Calculated results with some random noise added

Crystal	Space group	Case	Theory	Remark	Result
α-Al2O3	-	La on Al's site next to interstitial Cu	approximate HSE06	La_Al–Cu_i(+2) is lower with its parts further apart	binding energy (positive if they attract) (La_Al(0) + Cu_i(+2) → La_Al–Cu_i(+2)) 0.01 eV
polar orthorhombic HfO2	Pca21	nearest-neighbor pair of interstitial H and Ti in place of one Hf atom	approximate HSE06	-	binding energy of the pair in charge state +1 0.71 eV
β-Si3N4	-	C-on-Si substitution and C occupying one N site side by side	approximate HSE06	-	fixed-charge binding energy for C_N(-1) + C_Si(0) → C_N–C_Si(-1) 0.52 eV
α-GaN	-	Al_Ga-Zn_Ga pair	approximate HSE06	-	equilibrium binding energy at mid-gap 0.1 eV
diamond-cubic Ge	-	one C atom in place of a host Ge atom and a single Sn atom replacing Ge on neighbouring sites	approximate HSE06	-	binding energy for C_Ge(0) + Sn_Ge(0) → C_Ge–Sn_Ge(0) 0.21 eV
h-BN	-	N on the B sublattice next to a single Al atom replacing B	approximate HSE06	-	binding energy (positive if they attract) (between neutral defects) 0.21 eV
4H-SiC	-	O interstitial as a nearest neighbour of the Si-on-C substitution	approximate HSE06	-	binding energy for E_F pinned at the conduction band's bottom 0.42 eV
crystalline InGaZnO4, with Ga and Zn ordered in rows	-	vacant O site next to a V_O vacancy	approximate HSE06	-	charge-conserving binding energy for v_O(0) + v_O(+2) → v_O–v_O(+2) 1.06 eV
cubic Y2O3	-	Si_Y-V_O pair	approximate HSE06	some electrons of Si_Y(-2) may be the host's own	charge-conserving binding energy for Si_Y(-2) + v_O(-1) → Si_Y–v_O(-3) 1.68 eV
monoclinic Ga2O3	-	vacant Ga site beside Ca substituting for Ga	approximate HSE06	Ca_Ga–v_Ga(-4) may not be converged; Ca_Ga–v_Ga can rearrange into a lower defect; v_Ga can rearrange into a lower defect	binding energy (positive if they attract) (Ca_Ga(-1) + v_Ga(-3) → Ca_Ga–v_Ga(-4)) -0.35 eV
alpha-quartz SiO2	-	extra H atom between lattice sites paired with substitutional Hf on the Si site at nearest-neighbour distance	approximate HSE06	-	binding energy for all-neutral constituents 0.52 eV
Hf0.5Zr0.5O2 in hafnia's polar orthorhombic form, with Hf and Zr in alternate (001) planes	-	La_Zr-Y_Hf pair	approximate HSE06	-	binding energy of the pair in charge state -2 -0.08 eV
rhombohedral LaAlO3	-	O vacancy paired with the O vacancy	approximate HSE06	-	equilibrium binding energy at mid-gap -0.31 eV
monoclinic ZrO2	-	Cl on O's site next to a vacancy of O	approximate HSE06	-	pair binding energy at total charge +3 0.5 eV